{"formula": "Ag2PdSe3", "sg": "P-4m2", "xc": "ML-r2SCAN", "interband contribution to ε_2 at 1.5 eV": 11}
{"formula": "CrAu3Zn intermetallic", "sg": "C2/c", "xc": "ML-r2SCAN", "interband contribution to ε_2 at 1.5 eV": 26}